| Crystal | Symmetry | System | Method | Remark | Result |
|---|---|---|---|---|---|
| Si₁₋ₓSnₓ (x = 0.53125)–Si₁₋ₓGeₓ (x = 0.6875) heterointerface grown on GaAs(110) | - | - | ML-HSE06 + spin-orbit coupling | this method failed a lab check | CBO (Si₀.₃₁₂₅Ge₀.₆₈₇₅ − Si₀.₄₆₈₇₅Sn₀.₅₃₁₂₅) 0.34 eV |
| triclinic C₁₄H₁₆N₈O₄Pb | P1̄, no. 2 | - | ML-r²SCAN+rVV10 | - | estimated bandgap energy 2.92 eV |
| monoclinic ordered Cs₀.₅Li₀.₅CuSe | C2/m, no. 12 | - | ML-r²SCAN+rVV10 | - | average electron effective mass 0.41 m_0 |
| tetragonal PtS | P4₂/m, no. 84 | neutral V_S, at the S-rich extreme | ML-r²SCAN | - | energy of formation 3.86 eV |
| InAs₀.₅P₀.₃₁₂₅Sb₀.₁₈₇₅–InₓAl₁₋ₓAs (x = 0.6875) heterointerface grown on AlSb(001) | - | - | ML-HSE06 + spin-orbit coupling | this method failed a lab check | CBO (In₀.₆₈₇₅Al₀.₃₁₂₅As − InAs₀.₅P₀.₃₁₂₅Sb₀.₁₈₇₅) 0.22 eV |
| cubic perovskite LaGaO₃ | - | - | ML-r²SCAN | - | high-frequency dielectric constant ε∞ (r2SCAN) 4.79 |
| La6SeO12 | Pc | - | ML-r²SCAN | - | average electron effective mass 1.45 m_0 |
| triclinic ordered Cs₀.₅Rb₁.₅Si₂Se₅ | P1̄, no. 2 | (0 0 1) slab | ML-r²SCAN+rVV10 | - | surface energy σ 0.20 J/m2 |
| β-(AlₓIn₁₋ₓ)₂O₃ (x = 0.75)–β-Ga₂O₃ heterointerface grown on β-Al₀.₇₅Ga₁.₂₅O₃(010) | - | - | an ML model of a dielectric-dependent hybrid + spin-orbit coupling | this method failed a lab check | VBO (β-Al₁.₅In₀.₅O₃ − β-Ga₂O₃) -0.19 eV |
| non-crystalline Si₀.₅₇Hf₀.₄₃O₁.₀₂N₀.₆₅ | - | - | ML-r²SCAN+rVV10 | a learned potential made the glass | energy of formation from the elements -2.45 eV per atom |
| orthorhombic BaGdLiSe₃ | Cmcm, no. 63 | - | ML-HSE06 | - | estimated bandgap energy 2.44 eV |
| single-layer WSSe (S side down) contacted by Cu(110) | - | - | ML-r²SCAN+rVV10 | - | work of adhesion W_adh for rigid separation 1.00 J/m2 |